Neural-network predictions for possibly hypothetical materials

We ran ML-r²SCAN with hybrid band edges on amorphous Al0.7Si0.3O1.65 on monolayer WS2 (remark: a learned potential made the glass; this method failed a lab check) and found that its electron barrier from the semiconductor into the insulator is 1.96 eV.
We ran ML-r²SCAN with hybrid band edges on amorphous Zr1Se1.71N0.19 on monolayer WS2 (remark: a learned potential made the glass; this method failed a lab check) and found that its electron barrier from the semiconductor into the insulator is 0.71 eV.
When the Pr₀.₉Hf₀.₁O₁.₅₅–4H-SiC interface is calculated with ML-r²SCAN with hybrid band edges (remark: a learned potential made the glass; this method failed a lab check; 4f levels left out), the electron barrier from the semiconductor into the insulator is -0.08 eV.
We ran ML-r²SCAN with hybrid band edges, after melting in r²SCAN on amorphous Hf0.9Sc0.1O1.95 on 4H-SiC (remark: this method failed a lab check) and found that its electron barrier from the semiconductor into the insulator is 0.86 eV.
We ran ML-r²SCAN with hybrid band edges on the Ta₀.₈Ba₀.₂O₂.₂–Si interface (remark: a learned potential made the glass; this method failed a lab check) and found that its electron barrier from the semiconductor into the insulator is 0.87 eV.
When the Ca₀.₉Ti₀.₁O₁.₁–InAs interface is calculated with ML-r²SCAN with hybrid band edges (remark: a learned potential made the glass; this method failed a lab check), the electron barrier from the semiconductor into the insulator is 3.02 eV.
When the Al₀.₇Ga₀.₃O₁.₅–1L MoTe₂ interface is calculated with ML-r²SCAN with hybrid band edges (remark: a learned potential made the glass; this method failed a lab check), the electron barrier from the semiconductor into the insulator is 0.73 eV.
When the La₀.₆Hf₀.₄O₁.₇–GaSb interface is calculated with ML-r²SCAN with hybrid band edges (remark: a learned potential made the glass; this method failed a lab check), the electron barrier from the semiconductor into the insulator is 2.38 eV.
We ran ML-r²SCAN with hybrid band edges on the Tm₀.₆Ga₀.₄O₁.₅–4H-SiC interface (remark: a learned potential made the glass; this method failed a lab check; 4f levels left out) and found that its electron barrier from the semiconductor into the insulator is -0.17 eV.
We ran ML-r²SCAN with hybrid band edges on the Si₀.₈Ta₀.₂O₁.₂₈N₀.₅₅–GaN interface (remark: a learned potential made the glass; this method failed a lab check) and found that its electron barrier from the semiconductor into the insulator is 2.21 eV.
We ran ML-r²SCAN with hybrid band edges on the Lu₀.₇Si₀.₃O₁.₆₅–GaN interface (remark: a learned potential made the glass; this method failed a lab check) and found that its electron barrier from the semiconductor into the insulator is 2.25 eV.
When the Si₀.₈Dy₀.₂O₁.₉–GaN interface is calculated with ML-r²SCAN with hybrid band edges (remark: a learned potential made the glass; this method failed a lab check; 4f levels left out), the electron barrier from the semiconductor into the insulator is 3.54 eV.
We ran ML-r²SCAN with hybrid band edges on amorphous Tb0.6B0.4O1.5 on Si (remark: a learned potential made the glass; this method failed a lab check; 4f levels left out) and found that its electron barrier from the semiconductor into the insulator is 2.17 eV.
When the Hf₀.₉In₀.₁O₁.₉₅–InGaAs₂ interface is calculated with ML-r²SCAN with hybrid band edges, after melting in r²SCAN (remark: this method failed a lab check), the electron barrier from the semiconductor into the insulator is 2.47 eV.
When the Be₀.₅Y₀.₅O₁.₅N₀.₁₇–Si interface is calculated with ML-r²SCAN with hybrid band edges (remark: a learned potential made the glass; this method failed a lab check), the electron barrier from the semiconductor into the insulator is 1.79 eV.
When the Zr₀.₉Sc₀.₁O₁.₉₅–3C-SiC interface is calculated with ML-r²SCAN with hybrid band edges (remark: a learned potential made the glass; this method failed a lab check), the electron barrier from the semiconductor into the insulator is 1.98 eV.
When the Tm₀.₉Sr₀.₁O₁.₄₅–GaN interface is calculated with ML-r²SCAN with hybrid band edges (remark: a learned potential made the glass; this method failed a lab check; 4f levels left out), the electron barrier from the semiconductor into the insulator is 1.47 eV.
When amorphous Ta0.6Tb0.4O2.1 on Si is calculated with ML-r²SCAN with hybrid band edges (remark: a learned potential made the glass; this method failed a lab check; 4f levels left out), the electron barrier from the semiconductor into the insulator is 1.05 eV.
We ran ML-r²SCAN with hybrid band edges on amorphous Al0.5Si0.5N1.17 on InGaAs2 (remark: a learned potential made the glass; this method failed a lab check) and found that its electron barrier from the semiconductor into the insulator is 2.40 eV.
When the Fe₀.₆Si₀.₄O₁.₄₆N₀.₁₆–GaN interface is calculated with ML-r²SCAN with hybrid band edges (remark: a learned potential made the glass; this method failed a lab check), the electron barrier from the semiconductor into the insulator is 2.06 eV.
When the ErYO₃–1L WS₂ interface is calculated with ML-r²SCAN with hybrid band edges (remark: a learned potential made the glass; this method failed a lab check; 4f levels left out), the electron barrier from the semiconductor into the insulator is 3.05 eV.
When the Ga₀.₅Hf₀.₅O₁.₅N₀.₁₇–GaN interface is calculated with ML-r²SCAN with hybrid band edges (remark: a learned potential made the glass; this method failed a lab check), the electron barrier from the semiconductor into the insulator is 1.26 eV.
When the Al₀.₉Hf₀.₁O₁.₃₃P₀.₁₅–GaN interface is calculated with ML-r²SCAN with hybrid band edges (remark: a learned potential made the glass; this method failed a lab check), the electron barrier from the semiconductor into the insulator is 2.74 eV.
We ran ML-r²SCAN with hybrid band edges on the Ho₀.₇Si₀.₃O₁.₆₅–1L MoTe₂ interface (remark: a learned potential made the glass; this method failed a lab check; 4f levels left out) and found that its electron barrier from the semiconductor into the insulator is 2.59 eV.
When amorphous Sc0.9B0.1S1.5 on GaSb is calculated with ML-r²SCAN with hybrid band edges (remark: a learned potential made the glass; this method failed a lab check), the electron barrier from the semiconductor into the insulator is 1.31 eV.
We ran ML-r²SCAN with hybrid band edges on the Hf₀.₈Ho₀.₂O₁.₆₃N₀.₁₈–4H-SiC interface (remark: a learned potential made the glass; this method failed a lab check; 4f levels left out) and found that its electron barrier from the semiconductor into the insulator is 0.53 eV.
We ran ML-r²SCAN with hybrid band edges on the Y₀.₉Si₀.₁O₁.₅₅–1L WSe₂ interface (remark: a learned potential made the glass; this method failed a lab check) and found that its electron barrier from the semiconductor into the insulator is 2.75 eV.
When the Sc₀.₉Ta₀.₁O₁.₆–InAs interface is calculated with ML-r²SCAN with hybrid band edges (remark: a learned potential made the glass; this method failed a lab check), the electron barrier from the semiconductor into the insulator is 3.30 eV.
We ran ML-r²SCAN with hybrid band edges on amorphous Pr0.5Si0.5O0.7N0.7 on 4H-SiC (remark: a learned potential made the glass; this method failed a lab check; 4f levels left out) and found that its electron barrier from the semiconductor into the insulator is 0.79 eV.
When the Sr₀.₈Ti₀.₂O₁.₂–1L WSe₂ interface is calculated with ML-r²SCAN with hybrid band edges (remark: a learned potential made the glass; this method failed a lab check), the electron barrier from the semiconductor into the insulator is 2.85 eV.
We ran ML-r²SCAN with hybrid band edges on the Tm₂O₃–Si₃Ge interface (remark: a learned potential made the glass; this method failed a lab check; 4f levels left out) and found that its electron barrier from the semiconductor into the insulator is 1.90 eV.
When the Ta₀.₉Hf₀.₁O₂.₄₅–4H-SiC interface is calculated with ML-r²SCAN with hybrid band edges (remark: a learned potential made the glass; this method failed a lab check), the electron barrier from the semiconductor into the insulator is 0.37 eV.